Predictions of a model fitted to DFT for possibly hypothetical materials

ML-DFT (r2SCAN) run on CaHg3 (P63/mmc) finished: plasma frequency = 5.75 eV
ML-DFT (r2SCAN) run on amorphous Mo60Nb40 oxide (remark: a learned potential made the glass) finished: static dielectric constant = 17.0
ML-DFT (r2SCAN) run on GaMn2Se4 (Fd-3m) finished: formation energy = -0.78 eV per atom
ML-hybrid DFT (HSE06) run on Nb2P (P4/nmm) finished: predicted band gap = 0.00 eV